Estimates for ideal, clean interfaces

- TiN (001) on top of ScN (001): estimated r²SCAN+rVV10 (remark: this method failed its lab check) work of separation 0.86 J/m²